Surrogate-model predictions

Calculations on a complex of Hf-site Ca and N in an interstitial position (Ca_Hf–Nᵢ) in monoclinic HfO₂ with ML-estimated hybrid DFT (HSE06) (remark: shallow levels aren't counted) yield a transition level above valence band (-1/-3) of 3.22 eV.
With ML-hybrid DFT (HSE06), we obtain for a complex of Si-site P and Mn in an interstitial position (P_Si–Mnᵢ) in 4H-SiC (remark: shallow levels aren't counted) a transition level above valence band (+1/0) of 2.69 eV.
Calculations on a complex of In-site Be and Cu in an interstitial position (Be_In–Cuᵢ) in cubic In₂O₃ with estimated hybrid DFT (HSE06) (remark: shallow levels aren't counted) yield a transition level above valence band (+2/+1) of 0.9 eV.
With estimated hybrid DFT (HSE06), we obtain for a complex of Ga-site Mn and Ga-site Zn (Mn_Ga–Zn_Ga) in GaN (remark: shallow levels aren't counted) a transition level above valence band (0/-1) of 1.33 eV.
Calculations on a complex of Al-site Ga and O-site S (Ga_Al–S_O) in alpha-Al₂O₃ (space group #167) with ML-predicted hybrid DFT (HSE06) (remark: shallow levels aren't counted) yield a transition level above valence band (0/-2) of 7.25 eV.
Calculations on a complex of Zr-site Al and Cl in an interstitial position (Al_Zr–Clᵢ) in m-ZrO₂ with estimated hybrid DFT (HSE06) (remark: shallow levels aren't counted) yield a transition level above valence band (-1/-2) of 3.97 eV.
Calculations on a complex of a Ga substitutional and a P substitutional (Ga_C–P_C) in cubic diamond (C) with ML-predicted hybrid DFT (HSE06) (remark: shallow levels aren't counted) yield a transition level above valence band (+2/+1) of 0.03 eV.
Calculations on a complex of N-site As and Al-site Y (As_N–Y_Al) in AlN with ML-estimated hybrid DFT (HSE06) (remark: shallow levels aren't counted) yield a transition level above valence band (+3/+2) of 0.63 eV.
With ML-hybrid DFT (HSE06), we obtain for a complex of Ga-site Nb and P-site S (Nb_Ga–S_P) in GaP (remark: shallow levels aren't counted) a transition level above valence band (+1/0) of 1.65 eV.
With ML-predicted hybrid DFT (HSE06), we obtain for a complex of O-site P and Be in an interstitial position (P_O–Beᵢ) in alpha-quartz SiO₂ (space group #154) (remark: shallow levels aren't counted) a transition level above valence band (+2/+1) of 1.27 eV.
Calculations on a complex of La-site W and La-site Y (W_La–Y_La) in hexagonal La₂O₃ with estimated hybrid DFT (HSE06) (remark: shallow levels aren't counted) yield a transition level above valence band (+3/+2) of 2.81 eV.
With ML-hybrid DFT (HSE06), we obtain for a complex of a Sn substitutional and Mn in an interstitial position (Sn_Ge–Mnᵢ) in Ge (remark: shallow levels aren't counted) a transition level above valence band (+1/0) of 0.64 eV.